Calculated results with some random noise added

alpha-quartz germanium dioxide in P3121, Hf_{Ge}–N_{O} complex by approximate DFT-HSE06 → Eb (> 0 is attractive) for Hf_{Ge}^{×} + N_{O}^{•} → (Hf_{Ge}-N_{O})^{•} 0.03 eV